Crystal, Space group, Method, Elastic constant (C12) [GPa]
cubic Sr2MgScO6 (strontium magnesium scandium oxide), "Fm-3m, #225", ML-DFT (r2SCAN), 77